At the ML-DFT-r2SCAN level, the (10-1) surface of CaPtSiO5 (P-1) (from the bulk band edges) shows an E_vac − E_VBM of 6.1 eV.
According to ML-DFT-r2SCAN, La2Hg3Ir10Rh6 (Amm2) has a modulus of elasticity in shear of 80 GPa.